# Approximate values from a learned model for known or invented materials (not first-principles results)

ML-hybrid DFT (HSE06) run on Ti6PoTeC2N2 [P63/mmc] finished: estimated energy gap = 0.00 eV